Surrogate-model predictions for materials that may not exist.

Calculations on Bi2 I1 O4 Tl1 (#123) (at 300 K) with ML-r²SCAN yield a κL along c of 0.88 W/m·K.
With ML-r2SCAN + SOC, we obtain for As2 Mg2 O7 (#12) a spin-splitting energy ΔE (VB) of 0.00 meV.
With ML-r2SCAN+U, we obtain for iron cobalt rhenium oxide (Fe4CoReO8) (#65) a maximum sphere-projected spin moment of 3.74 μ_B.
With ML-r2SCAN+rVV10 with HSE06 band edges, we obtain for Si on Al's site in AuAlTe2 (Ibam) (in the growth that favours it most) (remark: further charges may be stable) a ΔEf(q = +1) with the Fermi energy at the VBM of -0.08 eV.
With ML-r²SCAN, we obtain for Au2 Ga8 Pt1 Sr2 Y5 (#12) a lowest volume plasmon energy Ep of 13.3 eV.
Calculations on the ScSi(010)/BaTiF6(10-10) interface with ML-r2SCAN+rVV10 with HSE06 band edges (remark: this method failed a lab check) yield a Schottky barrier height for holes of 6.10 eV.
With ML-r2SCAN+rVV10, we obtain for RhS2 (P-3m1) a hyperbolic bandwidth of 0.001 eV.
Calculations on SrCa2PtO5 (Immm) with ML-r²SCAN yield an elastic stiffness constant C11 of 304 GPa.
Calculations on gallium molybdenum fluoride (GaMoF6) (#148) with ML-r2SCAN+U yield an electron mass parallel to the c-axis of 1.01 m_0.
Calculations on As4 Ge1 Mg2 Sn1 (#82) (at 300 K) with ML-r2SCAN+rVV10 yield a lattice thermal conductivity of a polycrystal with 100 nm grains of 5.2 W/m·K.
Calculations on Ba4 Hf2 O13 Pt1 Zn3 (#2) with ML-r2SCAN + SOC yield a spin splitting of the conduction band of 0.0 meV.
With ML-r²SCAN, we obtain for YSc2NiB (P4/mmm) a spectral position of the reflectivity minimum of 574 nm.
With ML-r²SCAN, we obtain for BaCa2Ag9 intermetallic (#166) a reflectivity at 633 nm of 80.5 %.
With ML-r²SCAN, we obtain for Au2 Ca1 Nb3 Th1 Zn6 (#65) a reflectivity at 650 nm of 56.3 %.
With ML-r²SCAN, we obtain for MgPdIr intermetallic (#74) an elastic stiffness constant C44 of 79.0 GPa.
Calculations on hafnium magnesium tungsten nitride (Hf9Mg2W2N10) (#25) with ML-r²SCAN yield a transverse sound velocity of 3.51 km/s.
With ML-HSE06, we obtain for the (-112) surface of Pu6MnIn2TeO17 (P-1) (from the bulk band edges) an electron affinity of 3.90 eV.
With ML-r²SCAN, we obtain for Mn5Ir4Al intermetallic (#11) a Fermi-level spin polarization magnitude of 0.4 %.
With ML-r2SCAN+rVV10, we obtain for lanthanum bismuth sulfide (LaBiS) (#129) a R at the reflectance dip of 28.2 %.
With ML-r²SCAN, we obtain for strontium rhodium gallium nitride (SrRhGaN) (#129) a L* (CIELAB colour) of 75.7.
Calculations on CaKO2 (Immm) with ML-r²SCAN yield a zero-point energy correction of 48.3 meV/atom.
With ML-r²SCAN, we obtain for B2 Ge1 Mn1 Mo1 (#127) a site magnetic moment (max.) of 2.72 μ_B.
Calculations on ordered Hf1.5Zr0.5Rh (#99) with ML-r²SCAN yield an imaginary part of the dielectric constant due to interband transitions at 5 eV of 10.9.
Calculations on YSc2Au4 (I4/mmm) with ML-r²SCAN yield an imaginary part of the dielectric constant due to interband transitions at 5 eV of 8.20.